# Machine-learning estimates (not calculations)

Y12AgAs3O15 [P2/c, monoclinic] by ML-r2SCAN -> m*_DOS,h 3.03 mₑ
Ba2YAlS5 [Cmc21, orthorhombic] by ML-r2SCAN -> lattice contribution to the static dielectric constant 6.6
Sc15Ta3Ti2Cd20 [P4/mmm] by ML-r2SCAN -> stiffness coefficient c33 103 GPa
K2VOF5 [I4mm, tetragonal] by ML-r2SCAN with spin–orbit coupling -> valence-band spin-splitting energy 0.00 meV